compound, space group, functional, T_vis of a 10 nm film [%]
tetragonal Rh4Mg3La, P4/mmm, ML-r²SCAN, 26
F12Fe, R-3m, ML-r²SCAN, 91
cubic YCuPd2, Fm-3m, ML-r²SCAN, 39
LaCoGa11, C2/m, ML-r²SCAN, 11
tetragonal Au2AgLa3, P4/mmm, ML-r²SCAN, 32
orthorhombic NiTiTa, Imma, ML-r²SCAN, 19
tetragonal AuRh5Ge, P4/mmm, ML-r²SCAN, 19
ScMn4Si2, P42/mnm, ML-r²SCAN, 24
Mg5AuSn4, P4/mmm, ML-r²SCAN, 26
WRe3Co, Amm2, ML-r²SCAN, 13
Ni6Cu5In, P2/m, ML-r²SCAN, 28
La3MnZn, C2/m, ML-r²SCAN, 23
Sc2MnInC, R3m, ML-r²SCAN, 29
orthorhombic W12Al2Ti4Sc15, Cmcm, ML-r²SCAN, 23
orthorhombic Zr5As2, Ibam, ML-r²SCAN, 24
ZnSc4Pd5, P4/mmm, ML-r²SCAN, 55
monoclinic Ag2RhMg5, C2/m, ML-r²SCAN, 27
tetragonal HfMnS, P4/nmm, ML-r²SCAN, 31
Sr3Zn2Bi4, C2/m, ML-r²SCAN+rVV10, 25
tetragonal InZnPdRh, I-4m2, ML-r²SCAN, 32
tetragonal InRuHf2, P4/mmm, ML-r²SCAN, 19
tetragonal Pt3F4, I4/mmm, ML-r²SCAN, 53
orthorhombic Zn3ScCa2, Fmmm, ML-r²SCAN, 40
tetragonal Al3ZnAg4Ca2, P-4m2, ML-r²SCAN, 38